Learned estimates of DFT results for known or invented materials (not calculations)

With ML-HSE06, we obtain for Na₆OCl₄ in R3̄c, No. 167 a predicted band gap of 4.14 eV.
With ML-HSE06, we obtain for Sr₃CaH₂C₄N₄O₈ in P1̄, No. 2 a predicted band gap of 5.94 eV.
With ML-GW (G0W0@r2SCAN), we obtain for CaMg₄Sn₂Se₂S₆ in P2, No. 3 a predicted band gap of 2.04 eV.
Calculations on Na₂Ag₂PuSe₄ in C2/m, No. 12 with ML-HSE06 yield a predicted band gap of 0.66 eV.
Calculations on Hf2Ti2MnTl2Re in I4/mmm with ML-HSE06 yield a predicted band gap of 0.00 eV.
With ML-HSE06, we obtain for In3AlSeO5 in P31 a predicted band gap of 1.96 eV.
With ML-G0W0 with spin-orbit coupling, we obtain for Cs₂Sn₂O₃ in C2/c, No. 15 a predicted band gap of 2.98 eV.
Calculations on Ba₄N₂IBr in R3̄m, No. 166 with ML-HSE06 yield a predicted band gap of 1.90 eV.
With ML-HSE06, we obtain for Sn₉O₁₄ in P2/c, No. 13 a predicted band gap of 2.21 eV.
Calculations on MgNbZnGaN₄ in Pmn2₁, No. 31 with ML-HSE06 yield a predicted band gap of 3.92 eV.
Calculations on Y₃GaS₆ in Cmc2₁, No. 36 with ML-HSE06 yield a predicted band gap of 3.08 eV.
Calculations on Sn₂Mg₂O₇ in C2, No. 5 with ML-HSE06 yield a predicted band gap of 3.77 eV.